# Properties predicted by machine learning for materials that may not exist

an ML model of a dielectric-dependent hybrid + spin-orbit coupling predicts that the β-Al0.75In0.5Ga0.75O3/β-Al0.75In0.25GaO3 interface (substrate: β-Al0.25Ga1.75O3(001)) (remark: this method failed a lab check) has a barrier height for electrons going from β-Al0.75In0.5Ga0.75O3 to β-Al0.75In0.25GaO3 of 0.42 eV.
ML-r2SCAN meta-GGA gives Pd2Ga on AlN(000-1) an interface energy of 2.17 J m⁻².